rhombohedral Al₃Cu₂Ni (space group R-3m) / ML-r2SCAN meta-GGA / Drude plasma frequency: 5.91 eV
junction between K₀.₅Na₀.₅Ta₀.₅Nb₀.₅O₃ and PbZr₀.₂₅Sn₀.₇₅O₃ on KTa₀.₅Nb₀.₅O₃(001) / an ML model of a dielectric-dependent hybrid with spin–orbit coupling (remark: this method failed a lab check) / hole barrier from the first layer into the second layer: -0.58 eV
Fm-3m Pt(100) on P63/mmc InSe(0001) / ML-r2SCAN+rVV10 (remark: this method failed a lab check) / work per unit area to separate the interface into two free surfaces: 1.19 J/m2
C7I6GaCl3N2 (space group Cc) / ML-HSE06 hybrid DFT / predicted bandgap energy: 2.97 eV
Li11N4Na (space group P63mc), (10-10) surface / ML-r2SCAN meta-GGA / ionization energy: 2.37 eV
orthorhombic PdInO(112) slab (space group Imma) / ML-r2SCAN meta-GGA / surface formation energy: 0.85 J/m2
Ni3Ir3Pt4Rh3Au3 (space group Immm) / ML-r2SCAN meta-GGA / Drude plasma frequency: 4.23 eV
junction between ZnCdSe (68.75% Zn) and AlGaAs (12.5% Al) on Zn₀.₇₅Cd₀.₂₅Se(001) / ML-HSE06 with spin–orbit coupling (remark: this method failed a lab check) / hole barrier from the first layer into the second layer: -0.84 eV